Values estimated by a neural network for materials that may not exist.

Crystal	Space group	System	Theory	Remark	Result
Rb2Te2	Pbam	-	ML-r²SCAN+rVV10 and r²SCAN	-	Fröhlich polaron coupling constant for holes 2.12
monoclinic YNiF5	C2/c	-	ML-r²SCAN shifted to the HSE06 gap	-	theoretical maximum power conversion efficiency of a 0.5 μm thick solar cell from direct absorption 0.0 %
orthorhombic Hg2Al2GeSe6	Fdd2	-	ML-r2SCAN meta-GGA	-	electron effective mass along c 0.29 m_e
cubic NbCrMnAl	F-43m	-	ML-r2SCAN meta-GGA	-	imaginary part of the interband dielectric function at 0.5 eV 19.0
La5As4S	Immm	-	ML-r²SCAN+rVV10	-	bare Drude plasma energy 2.89 eV
Ni3Ru	Pnma	neutral Ru vacancy, Ru-rich	ML-r2SCAN meta-GGA	-	formation energy before geometry optimization 1.65 eV
orthorhombic Sc2ZnNi10Os2	Immm	-	ML-r2SCAN meta-GGA	-	figure of merit ρ_0λ 15.6 ×10⁻¹⁶ Ω m²
monoclinic SrZn2O3	P21	-	ML-r²SCAN+rVV10	-	cohesive energy of the solid 4.41 eV per atom
hexagonal Ta4InGe2As	P-6m2	-	ML-r2SCAN meta-GGA	-	transverse wave speed c_T 2.49 km/s
tetragonal Fe14CuGe	P4/nmm	-	ML-r2SCAN meta-GGA	-	degree of spin polarization of the current 66 %
tetragonal V5Rh4Pb	P4/mmm	-	ML-r2SCAN meta-GGA	-	α_s (opaque sample) 37.3 %
tetragonal AlZrTiIn	P4/nmm	-	ML-r2SCAN meta-GGA	-	rms band velocity at the Fermi level 3.29 ×10⁵ m/s
orthorhombic GePN3	Cccm	-	ML-r²SCAN + spin-orbit coupling	-	energy separation of the spin-split conduction bands 0.0 meV
a-N:H (7 at.% H, mass density 2.924 g cm⁻³)	-	-	ML-r²SCAN+rVV10	a learned potential made the glass; the potential biases the coordination	average CN 3.5
Ba2AgZn	P21/m	-	ML-r2SCAN meta-GGA	-	smallest principal value of unscreened ħω_p 2.35 eV
orthorhombic Ca3MgS4	Cmmm	-	ML-HSE06 hybrid DFT	-	estimated smallest valence-to-conduction band separation at the same k-point 3.73 eV
SrZn2GaAl	I4mm	-	ML-r2SCAN meta-GGA	-	dip reflectance 47.1 %
tetragonal Lu2BF9	P42/nmc	temp. 300 K	ML-r2SCAN meta-GGA	-	coherence contribution to lattice thermal conductivity in percent 17.0
monoclinic CuCa5O6	C2/m	-	ML-r2SCAN meta-GGA	-	highest phonon frequency ω_max 573 cm⁻¹
Cu4HfSe4	I-42m	-	ML-r2SCAN meta-GGA	-	zero-point energy 25.6 meV atom⁻¹
orthorhombic Mn2NiS3	Fmmm	-	ML-r2SCAN meta-GGA	-	optical absorption per unit volume of a small spherical particle in water between 400 and 700 nm 15.9 μm²/μm³
triclinic AuIrF6	P1	temp. 300 K	ML-r²SCAN+U	-	phonon frequency below which 90% of the heat is carried 111 cm⁻¹
orthorhombic Sc6Rh5Cu	Immm	-	ML-r2SCAN meta-GGA	-	smallest principal value of unscreened ħω_p 3.84 eV
SrHSe	R3m	-	ML-r²SCAN+rVV10 shifted to the HSE06 gap	-	photon energy hν at the 1 per micron onset of direct absorption 4.18 eV